Machine-learning estimates, not calculations

- baddeleyite-type HfO2, complex formed by selenium substituting for oxygen and a hafnium vacancy: ML-HSE06 (remark: shallow levels aren't counted) (0/2-) CTL below the CBM 3.06 eV
- θ-Al2O3, complex formed by carbon substituting for aluminum and lutetium substituting for aluminum: ML-HSE06 (remark: shallow levels aren't counted) (1+/0) CTL below the CBM 2.06 eV
- wurtzite GaN, complex formed by beryllium substituting for gallium and a native nitrogen interstitial: surrogate HSE06 (remark: shallow levels aren't counted) (0/1-) CTL below the CBM 0.55 eV
- wurtzite AlN (space group P6_3mc), complex formed by potassium substituting for aluminum and zirconium substituting for aluminum: estimated HSE06 (remark: shallow levels aren't counted) (1+/0) CTL below the CBM 4.34 eV